Estimates for ideal, clean interfaces

trigonal ZrSe₂(0001) on cubic CaF₂(111) by estimated r2SCAN+rVV10 → work of separation (WoS) 0.3 J/m²
P63/mmc Cd(10-10) on Cmcm TaB(111) by estimated r2SCAN+rVV10 → work of separation (WoS) 2.3 J/m²
cubic YB₆(110) on cubic SrZrO₃(100) by estimated r2SCAN+rVV10 (remark: this method failed a lab check: work of separation) → work of separation (WoS) 2 J/m²
Pm-3m LaCd(111) on I4/mcm CoSn2(100) by estimated r2SCAN+rVV10 → work of separation (WoS) 2.6 J/m²
PtCoO₂(011̄2)/Ti(0001) interface by estimated r2SCAN+rVV10 (remark: this method has passed no lab check, and failed one on pairs that react) → interfacial cleavage energy 5.2 J/m²
cubic Cu₃Au(100) on cubic ScPd₃(100) by estimated r2SCAN+rVV10 → work of separation (WoS) 3.3 J/m²
cubic ScAl₃(100) on hexagonal Hf₅Ge₃(101̄0) by estimated r2SCAN+rVV10 → work of separation (WoS) 3.3 J/m²
Fm-3m Ni(110) on C2/m TaSb2(10-1) by estimated r2SCAN+rVV10 → work of separation (WoS) 2.4 J/m²
Pm-3m YbIn(100) on Pm-3m YAg(111) by estimated r2SCAN+rVV10 → work of separation (WoS) 2.5 J/m²
orthorhombic ZrGe₂(021) on tetragonal CuGaSe₂(110) by estimated r2SCAN+rVV10 (remark: this method failed a lab check: work of separation) → work of separation (WoS) 1 J/m²
hexagonal Re(0001) on tetragonal IrO₂(110) by estimated r2SCAN+rVV10 → work of separation (WoS) 3.3 J/m²
tetragonal Y₂BiO₂(103) on rhombohedral Sb(0001) by estimated r2SCAN+rVV10 → work of separation (WoS) 0.6 J/m²
ZnWO₄(010)/Os(0001) interface by estimated r2SCAN+rVV10 (remark: this method failed a lab check: a work of adhesion's change between two substrates) → interfacial cleavage energy 1.2 J/m²
monoclinic NbTe₂(201̄) on tetragonal Ni₂B(211) by estimated r2SCAN+rVV10 → work of separation (WoS) 1.3 J/m²
hexagonal Ru(0001) on orthorhombic NiGe(001) by estimated r2SCAN+rVV10 → work of separation (WoS) 3.3 J/m²
tetragonal Mo₅Si₃(110) on cubic Mo(100) by estimated r2SCAN+rVV10 → work of separation (WoS) 4.9 J/m²
Imma BaAg2(011) on P63/mmc Tb(10-10) by estimated r2SCAN+rVV10 → work of separation (WoS) 1.4 J/m²
P-3m1 CaO2H2(0001) on F-43m SiC(111)B by estimated r2SCAN+rVV10 → work of separation (WoS) 1.1 J/m²
Fm-3m Cu(100) on Ibam V6Si5(011) by estimated r2SCAN+rVV10 → work of separation (WoS) 3 J/m²
orthorhombic SrNbO₃(100) on orthorhombic LaLuO₃(001) by estimated r2SCAN+rVV10 (remark: this method failed a lab check: work of separation) → work of separation (WoS) 2.8 J/m²